Approximate values from a learned model for known or invented materials (not first-principles results):

## MnSnSbO6 in C2/c
ML-r2SCAN+U and HSE06 results
static dielectric constant: 12.8

## Zn31.7In11.9Hf2.3O54.1 glass
ML-r2SCAN+rVV10 results
remark: a learned potential made the glass
Young's modulus: 99 GPa

## Sc6Cu23 in R-3
ML-r²SCAN results
mean linear thermal expansion at 300 K: 14.4 ppm/K

## rhodium containing dissolved calcium at 500 kelvin
ML-r²SCAN results
free energy of segregation to grain boundaries: -1.25 eV